Output of a DFT surrogate for possibly hypothetical materials

At the ML-r²SCAN level, the (10-10) surface plane of Ge in P6/mmm shows a work function of 4.62 eV. According to ML-r²SCAN, the (10-3) surface of CaZn4Ge2 in P2/m has a work function of 4.04 eV.